{"formula": "monolayer WSe₂ contacted by Nb₂CS₂", "xc": "ML-r2SCAN+rVV10 with HSE06 band edges", "remark": "this method failed a lab check", "n-type Schottky barrier height [eV]": 1.9}
{"formula": "monolayer PbI2 on Ti(0001)", "xc": "ML-r2SCAN+rVV10 with HSE06 band edges", "remark": "this method failed a lab check", "n-type Schottky barrier height [eV]": 1.2}